In contrast, SrSnP$_2$ has an ML-estimated thermal conductivity of 1.50 W/(m K).

In contrast, K$_2$P$_2$S$_6$ has an ML-estimated thermal conductivity of 4.97 W/(m K).

In contrast, KAg9S5 has an ML-estimated thermal conductivity of 0.55 W/(m K).

In contrast, LiY$_{0.76}$Lu$_{0.24}$F$_4$ has an ML-estimated thermal conductivity of 7.0 W/(m K).